Rough figures, taken from calculations and perturbed at random

When a Sb-site vacancy in zinc-blende gallium antimonide [F4̄3m, No. 216] is calculated with approximate HSE06 (remark: v_Sb(-1) can rearrange into a lower defect; v_Sb(-2) can rearrange into a lower defect; v_Sb can rearrange into a lower defect; at or just beyond a band edge in HSE06), the charge-state transition level (-1/-2) referenced to the VBM is 0.74 eV.

When Cl replacing S adjacent to Cl replacing S in 2H-tungsten disulphide is calculated with approximate HSE06 (remark: Cl_S–Cl_S(+2) has its parts in two layers), the charge-state transition level (+2/+1) referenced to the VBM is 0.5 eV.